ML-r2SCAN meta-GGA predicts that La3Sc3Si4 (lanthanum scandium silicide) in Amm2, #38 has an estimated energy band gap of 0.00 eV.

ML-r2SCAN with hybrid band edges predicts that the a-Ti0.6Pr0.4O1.8–Si3Ge interface (remark: a learned potential made the glass; this method failed a lab check; 4f levels left out) has a barrier height for electrons going from Si3Ge to Ti0.6Pr0.4O1.8 of 1.11 eV.

ML-r2SCAN meta-GGA gives ZrSb2O7 in C2/c, #15 (at T = 300 K) a monoisotopic lattice thermal conductivity of 12.6 W/m-K.

ML-r2SCAN+rVV10 gives single-layer WS2 in contact with Cu(100) a work per unit area to rigidly separate the interface of 0.95 J m-2.